A fitted model's guesses (not calculations)

Task: estimate the ML-r²SCAN result for Be8 C6 Fe1 Si1 W3 (P-3m1, trigonal).
Answer: Drude plasma frequency calculated with r2SCAN 3.16 eV

Task: estimate the ML-r²SCAN result for Ge1 Si1 Ta5 (Pmma, orthorhombic).
Answer: unscreened plasma frequency 2.88 eV

Task: estimate the ML-r²SCAN result for As1 Cu1 Ge3 Rh3 Y2 (P4/mmm, tetragonal).
Answer: unscreened plasma frequency 4.07 eV

Q: What does ML-r²SCAN give for Ca8 Cu7 Ir8 Ti1 W8 (C2, monoclinic)?
A: The unscreened plasma frequency is 2.13 eV.

Task: estimate the ML-r²SCAN result for Sc5 Tl12 W2 (Pm-3m, cubic).
Answer: unscreened plasma frequency 2.94 eV

Task: estimate the ML-r²SCAN result for Au10 Ba6 Fe3 Pd3 Zr24 (P42/mmc, tetragonal).
Answer: unscreened plasma frequency 2.04 eV

Q: What does ML-r²SCAN give for Ga2 Ni3 Y1 (P-62m, hexagonal)?
A: The unscreened plasma frequency is 3.95 eV.

Q: What does ML-r²SCAN give for Ga1 Ir1 La1 Mn1 (F-43m, cubic)?
A: The unscreened plasma frequency is 3.77 eV.

Q: What does ML-r²SCAN give for Ag1 Pd1 Pt1 Sc1 (P4/mmm, tetragonal)?
A: The unscreened plasma frequency is 3.16 eV.

Q: What does ML-r²SCAN give for Ga1 Rh6 Se4 Tl3 (Fmmm, orthorhombic)?
A: The unscreened plasma frequency is 1.87 eV.

Q: What does ML-r²SCAN give for Sr2As2Ge3 (Cmcm)?
A: The unscreened plasma frequency is 3.25 eV.

Task: estimate the ML-r²SCAN result for Ga1 Gd3 Ni8 (P63/mmc, hexagonal).
Answer: unscreened plasma frequency 2.40 eV

Q: What does ML-r²SCAN give for Ir2 Ru2 Sc1 Y5 (P4mm, tetragonal)?
A: The unscreened plasma frequency is 3.75 eV.

Task: estimate the ML-r²SCAN result for Mg4 Pt5 Zr1 (P4/mmm, tetragonal).
Answer: unscreened plasma frequency 5.80 eV

Task: estimate the ML-r²SCAN result for Cu1 Mg2 Zr1 (P4/mmm, tetragonal).
Answer: unscreened plasma frequency 4.43 eV

Task: estimate the ML-r²SCAN result for Na2AuSn3 (P63/mmc).
Answer: unscreened plasma frequency 2.53 eV